Output of a DFT surrogate (not simulated directly):

ML-DFT-r2SCAN run on Sc in Ir at 550 K finished: free energy of solute segregation to grain boundaries = -0.62 eV
ML-DFT-r2SCAN run on I solute in Mo at 900 K finished: free energy of solute segregation to grain boundaries = -1.69 eV